Rough figures, taken from calculations and perturbed at random

- polar orthorhombic HfO2, In in place of one Hf atom: approximate HSE06 thermodynamic charge transition level (0/-1) from the valence band 0.9 eV